ML-r2SCAN+rVV10 gives the ML WSi₂N₄/TaN(100) interface a rigid work of separation of 0.76 J m⁻². an ML model of a learned potential gives amorphous Te-Ge-Sb (12 at.% Ge and 10 at.% Sb, balance Te) a mass per unit volume of 5.69 g cm⁻³. ML-BEEF-vdW, on RPBE's structures predicts that a Ga₃Zn₄Sr(110) slab (P4/mmm) has a CO adsorption energy (BEEF-vdW) of -0.46 eV. ML-DD-RSH-CAM predicts that hydrogen in an interstitial position in TcKO₄ (I4₁/a) (remark: further charges may be stable) has a charge-state transition level (+/0) referenced to the VBM of 4.29 eV. ML-DFT-r2SCAN predicts that Sn₃CdBa₂TeO₁₂ (P2₁) (remark: without LO-TO splitting) has a top zone-centre optical mode of 729 cm⁻¹. ML-r2SCAN+U predicts that Ru₂AsO₆ (P4̄2₁m) has a predicted electronic band gap of 0.00 eV. ML-r2SCAN+rVV10 gives amorphous Si95B5 oxynitride with 69% N (remark: a learned potential made the glass) a density (d) of 2.84 g cm⁻³. ML-DFT-r2SCAN gives the PdCoO₂/Ga₂AsSb(110) contact a specific interface energy γ_i of -1.79 J m⁻². ML-DFT-r2SCAN gives a Ga₃Ag₂Ba(001) slab (Cmcm) a vacuum work function of 3.23 eV. ML-DFT-r2SCAN gives FeZrHfGd (C2/c) a plasma energy ħω_p of 2.45 eV. ML-HSEsol predicts that BeK₄P₁₄ (P1) has an E_form of -0.35 eV/atom. ML-r2SCAN with HSE06 band edges gives the Hf₅Sn₃/Ga₂AsP(110) contact (remark: this method failed a lab check) an n-type Schottky barrier height of 0.96 eV.